Machine-learning estimates, not calculations

| Formula | Case | Theory | Migration barrier [eV] |
|---|---|---|---|
| GaAs | Ta substituting Ga and migrating via a Ga vacancy [-1], zinc-blende | surrogate HSE06 | 2.06 |